Machine-learning estimates for known or invented materials (not simulated directly).

| Compound | Theory | Remark | Energy of formation [eV per atom] |
|---|---|---|---|
| melt-quenched amorphous Si-Y-O (cation ratio Si:Y = 87:13) | ML-r2SCAN | a learned potential made the glass | -3.01 |
| melt-quenched amorphous As-Ga-S-Si (33 at.% Ga, 11 at.% S and 4 at.% Si, balance As) | ML-r²SCAN+D3 | a learned potential made the glass | -0.34 |
| melt-quenched amorphous lanthanum silicon aluminum oxide (La0.47Si0.39Al0.14O1.695) | ML-r2SCAN | a learned potential made the glass | -3.38 |
| melt-quenched amorphous silicon aluminum titanium oxide (Si0.42Al0.39Ti0.19O1.805) | ML-r2SCAN | a learned potential made the glass | -3.02 |
| amorphous S39Y27Ta23Al11 oxide | ML-r2SCAN | a learned potential made the glass | -2.92 |
| amorphous Si95Ti5 oxynitride with 14% N | ML-r2SCAN | a learned potential made the glass | -2.61 |
| melt-quenched amorphous lanthanum aluminum silicon oxide (La0.52Al0.37Si0.11O1.555) | ML-r2SCAN | a learned potential made the glass | -3.42 |
| melt-quenched amorphous Se-Si (24 at.% Si, balance Se) | ML-r²SCAN+D3 | a learned potential made the glass | -0.27 |
| melt-quenched amorphous Se-Te-Sb-Ge (30 at.% Te, 17 at.% Sb and 4 at.% Ge, balance Se) | ML-r²SCAN+D3 | a learned potential made the glass | -0.03 |
| melt-quenched amorphous Ta15.9Si11.7Sr7.8O51.7N12.9 | ML-r2SCAN | a learned potential made the glass | -2.63 |
| melt-quenched amorphous silicon magnesium oxide (Si0.62Mg0.38O1.62) | ML-r2SCAN | a learned potential made the glass | -2.91 |
| amorphous As18Si4Se63Te15 | ML-r²SCAN+D3 | a learned potential made the glass | -0.02 |
| melt-quenched amorphous Al33.4Si8.9O37.5N20.2 | ML-r2SCAN | a learned potential made the glass | -2.36 |
| melt-quenched amorphous Ta20.5Al15.4O43.6N20.5 | ML-r2SCAN | a learned potential made the glass | -2.30 |
| amorphous Si76Ta24 oxynitride with 30% N | ML-r2SCAN | a learned potential made the glass | -2.25 |
| melt-quenched amorphous Te-As-Ge-Se (26 at.% As, 20 at.% Ge and 9 at.% Se, balance Te) | ML-r²SCAN+D3 | a learned potential made the glass | 0.06 |
| amorphous Si91La9 oxynitride with 27% N | ML-r2SCAN | a learned potential made the glass | -2.39 |
| amorphous Si77Sc23 oxynitride with 28% N | ML-r2SCAN | a learned potential made the glass | -2.48 |
| melt-quenched amorphous S-Te-Sb (39 at.% Te and 5 at.% Sb, balance S) | ML-r²SCAN+D3 | a learned potential made the glass | 0.05 |
| melt-quenched amorphous Al-Si-Ti-O (cation ratio Al:Si:Ti = 76:21:3) | ML-r2SCAN | a learned potential made the glass | -3.07 |
| melt-quenched amorphous Se-Ge-Ga (30 at.% Ge and 16 at.% Ga, balance Se) | ML-r²SCAN+D3 | a learned potential made the glass | -0.30 |
| melt-quenched amorphous Te-Ge-Ga (34 at.% Ge and 14 at.% Ga, balance Te) | ML-r²SCAN+D3 | a learned potential made the glass | -0.04 |
| melt-quenched amorphous Se-Te-As-Ga (24 at.% Te, 18 at.% As and 8 at.% Ga, balance Se) | ML-r²SCAN+D3 | a learned potential made the glass | -0.08 |
| melt-quenched amorphous Si-Te-Se (31 at.% Te and 25 at.% Se, balance Si) | ML-r²SCAN+D3 | a learned potential made the glass | -0.13 |